Learned estimates of DFT results for real and hypothetical materials (not calculations).

ML-DFT (r2SCAN) run on YPd₂Zn [No. 62] finished: free-carrier plasma frequency = 3.7 eV
ML-DFT (r2SCAN) run on Ca₂Pd₄ZnSi₃ [No. 115] finished: free-carrier plasma frequency = 5.0 eV